Estimates for ideal, clean interfaces

surrogate r2SCAN+rVV10 run on Ta2C (0001) covered by Ta2Si (101) finished: work of separation = 4.8 J/m²
surrogate r2SCAN+rVV10 run on Zr2InN (0001) covered by Y3Ge5 (010) finished: work of separation = 3 J/m²